ML-r²SCAN+rVV10 with HSE06 band edges gives a Bi substitutional on Pb (Bi$_{\mathrm{Pb}}$) in Pb(SO$_4$)F$_2$ (P2$_1$/c, no. 14) (remark: further charges may be stable) a transition level ε(0/1-) measured from the VBM of 2.15 eV. ML-r²SCAN with HSE06 band edges gives TaAl3 on GaN(000-1) (remark: this method failed a lab check) an electron Schottky barrier of 0.16 eV. ML-r²SCAN gives Ca$_2$Y$_2$Ti$_4$ZnO$_{14}$ (Pca2$_1$, no. 29) (remark: without LO-TO splitting) a highest phonon wavenumber at q = 0 (without LO–TO splitting) of 820 1/cm. ML-r²SCAN, without spin-orbit coupling, over all directions predicts that AlHfVO$_6$ (Pna2$_1$, no. 33) has an effective mass of electrons of 4.9 m_0. ML-RPBE gives the (0001) surface of Al2Si3Ni10Ge3 (P63/mcm) an adsorption energy of CO calculated with the RPBE functional of -0.98 eV. ML-r²SCAN+rVV10 gives amorphous N62B16Si10O12 at 2.525 g/cm³ (remark: a learned potential made the glass) an E of 192 GPa. ML-r²SCAN gives amorphous Sn63Zn30Ge7 oxide (remark: a learned potential made the glass) an ε(0) of 14.3. ML-r²SCAN+rVV10 gives amorphous Sb25Te41Se34 (remark: a learned potential made the glass) an E of 19.9 GPa.